1. CsV3O8 (cesium trivanadate) in #3, 300 K: ML-r²SCAN percentage share of four-phonon interactions in the scattering of heat-conducting phonons 15.5
2. PbLa2O4 in Cmcm, at 300 K: ML-r²SCAN percentage share of four-phonon interactions in the scattering of heat-conducting phonons 16.7
3. Sc2Te3 (scandium(III) telluride) in #163, 300 K: ML-r²SCAN+rVV10 percentage share of four-phonon interactions in the scattering of heat-conducting phonons 4.36
4. Cl1 Co1 O2 Sc1 in #166, 300 K: ML-r²SCAN+U+rVV10 percentage share of four-phonon interactions in the scattering of heat-conducting phonons 8.9
5. lanthanum nickel gallium oxide La2NiGaO6 in #14, 300 K: ML-r²SCAN+U percentage share of four-phonon interactions in the scattering of heat-conducting phonons 5.63
6. BaZnHg3Se5 in P2/m, at 300 K: ML-r²SCAN+rVV10 percentage share of four-phonon interactions in the scattering of heat-conducting phonons 23.7
7. PbSO4 (lead(II) sulfate) in #88, 300 K: ML-r²SCAN percentage share of four-phonon interactions in the scattering of heat-conducting phonons 22.8
8. calcium iridium oxide Ca3IrO6 in #14, 300 K: ML-r²SCAN percentage share of four-phonon interactions in the scattering of heat-conducting phonons 14.3